Calculated results with some random noise added

Task: estimate the approximate HSE06 result for a Li-for-Al substitution adjacent to a Zn-for-Al substitution (Li(Al)–Zn(Al)) in wurtzite aluminum nitride (#186).
Answer: binding energy (positive if they attract) (Li_Al(+1) + Zn_Al(0) → Li_Al–Zn_Al(+1)) -0.07 eV

Q: What does approximate HSE06 give for an Ag-for-Cd substitution adjacent to the Cd vacancy (Ag(Cd)–V(Cd)) in zinc-blende cadmium telluride (remark: Ag_Cd–v_Cd can rearrange into a lower defect)?
A: The binding energy (positive if they attract) (Ag_Cd(-1) + v_Cd(-1) → Ag_Cd–v_Cd(-2)) is 0.38 eV.

Q: What does approximate HSE06 give for a Sc-for-Zr substitution adjacent to a Ti-for-Zr substitution (Sc(Zr)–Ti(Zr)) in monoclinic zirconia (remark: the host may rearrange around Sc_Zr–Ti_Zr(+1))?
A: The binding energy (positive if they attract) (Sc_Zr(0) + Ti_Zr(+1) → Sc_Zr–Ti_Zr(+1)) is 0 eV.

Q: What does approximate HSE06 give for a vacancy of O next to a vacancy of Zn in InGaZnO4 (P2/m) (an ordered alloy)?
A: The transition level above valence band (+1/0) is 0.58 eV.

Q: What does approximate HSE06 give for substitutional C adjacent to substitutional C (C(Ge)–C(Ge)) in diamond-cubic germanium (#227)?
A: The binding energy (positive if they attract) (C_Ge(0) + C_Ge(0) → C_Ge–C_Ge(0)) is -1.23 eV.

Q: What does approximate HSE06 give for the C vacancy adjacent to the C vacancy (V(C)–V(C)) in 4H-silicon carbide?
A: The transition level above valence band (+4/+3) is 0.24 eV.

Q: What does approximate HSE06 give for a C-for-O substitution adjacent to a Si-for-Hf substitution (C(O)–Si(Hf)) in ferroelectric orthorhombic hafnium oxide (remark: the host may rearrange around C_O–Si_Hf(+6); C_O–Si_Hf(+6) may not be converged)?
A: The transition level above valence band (+6/+4) is 2.25 eV.

Task: estimate the approximate r2SCAN result for V(Ta)-mediated Pd(Ta) diffusion in tantalum nitride (#187) (WC-type).
Answer: migration barrier (within the (0 0 1) plane) 2.81 eV